A fitted model's guesses for real and hypothetical materials (not first-principles results)

[ML-r2SCAN with HSE06's shift] amorphous Si69Zr21Y10 oxynitride with 44% N (remark: a learned potential made the glass; this method failed a lab check): estimated Tauc gap = 3.85 eV